Provenance: each value below was estimated by a machine-learned model emulating the named method, and none was calculated or measured. Some random noise has been added.

Going by ML-predicted r2SCAN+rVV10, the relaxed work of separation (cost per unit area of detaching the film, with the impurity on the more favourable face) for the In(101)/MoN(0001) (δ-MoN structure) interface with an amount of S equivalent to 1.15 ML (remark: this method has passed no lab check, and failed one on pairs that react) should be about 1.9 J/m2.
For the Pt(111)/Ga2O3(100) (β-gallia structure) interface after the addition of 4.7 atoms of N per square nanometre (remark: this method failed a lab check: a work of adhesion's change between two substrates), ML-predicted r2SCAN+rVV10 gives the work of adhesion (energy per area to part the interface into relaxed surfaces, leaving the impurity where the energy is lower) as 0.4 J/m2.
At the ML-predicted r2SCAN+rVV10 level, the interfacial work of separation for the TiN(001)-on-HfO2(101) (tetragonal zirconia structure) interface carrying a sheet density of 4.5e14 F atoms per cm² (remark: this method failed a lab check: a work of adhesion's change between two substrates) is 1.2 J/m².
For the work of separation (relaxed, with the impurity staying on whichever surface gives the lower energy) of W(110) bonded to WSi2(110) (molybdenum disilicide structure) with Zr at an areal density of 8.5 nm^-2 in between (remark: not checked against measurements), ML-predicted r2SCAN yields about 3.3 J/m2.
